Output of a DFT surrogate for possibly hypothetical materials (not first-principles results):

crystal; space group; system; functional; remark; result
(NH₄)₂Mn₃(P₂O₇)₂·2H₂O; P2₁/c; -; ML-DFT-HSE06; -; predicted band-gap energy 5.13 eV
Zn₂SnS₄; I4̄; substitutional Al impurity at the Zn site; ML-DD-RSH-CAM; further charges may be stable; acceptor ionization energy (−/0) 3.01 eV
Pd10ZnIn6; P-31m; -; ML-DFT-r2SCAN; -; ΔE_f -0.55 eV per atom
melt-quenched amorphous Ga₀.₃₇As₀.₁₅Se₀.₄₈; -; -; ML-r2SCAN+rVV10; a learned potential made the glass; mass per unit volume 4.81 g/cm^3
C₄H₄CdN₆S₄; C2/c; -; ML-DFT-r2SCAN; -; average lattice thermal conductivity κ_L at 300 K without isotope scattering (Boltzmann transport equation, r2SCAN) 1.02 W m⁻¹ K⁻¹
Pmc21 AlInN2(010) [wurtzite (10-10)] on R-3m KPrTe2(0001); -; -; ML-r2SCAN+rVV10 with HSE06 band edges; 4f levels left out; ΔE_v (AlInN₂ relative to KPrTe₂) -1.91 eV
Ir₃Ag on a-HfO₂, with 2 interfacial O atoms per nm²; -; -; ML-DFT-r2SCAN; a learned potential made the glass; unrelaxed work of separation 1.98 J m-2
Mg₂Fe₆Ag; P4₂/mnm; -; ML-DFT-r2SCAN; -; plasma energy 4.72 eV
sodium tetrachloroberyllate (Na₂BeCl₄); Pnma; -; ML-DFT-r2SCAN; -; electronic part of the relative permittivity at the r²SCAN level 2.40
PdAs₂ on a 6H-SiC (0001̄) substrate; -; -; ML-DFT-r2SCAN; -; interface energy 1.71 J m-2
TiC (100)/In₆S₇ (001) interface; -; -; ML-r2SCAN+rVV10 with HSE06 band edges; this method failed a lab check; Schottky barrier Φ_n 0.30 eV
In₀.₅₆₂₅Al₀.₁₈₇₅Ga₀.₂₅As/InGaAs (In fraction 0.625) heterojunction on InP(001); -; -; ML-HSE06 + spin-orbit coupling; this method failed a lab check; ΔE_c (In₀.₆₂₅Ga₀.₃₇₅As relative to In₀.₅₆₂₅Al₀.₁₈₇₅Ga₀.₂₅As) -0.24 eV
La₂SiO₄; Pm; -; ML-DFT-r2SCAN; -; m_e* 1.57 m_0
Ni(111) on BAs(110) (zinc blende structure); -; -; ML-r2SCAN+rVV10 with HSE06 band edges; -; Schottky barrier Φ_n 1.48 eV
NaSi₂S₂; R3̄m; -; ML-DFT-r2SCAN; -; bulk elastic modulus 42.9 GPa
Cu₃CoRh₂O₆; C2/m; -; ML-r2SCAN+U; -; bulk elastic modulus 186 GPa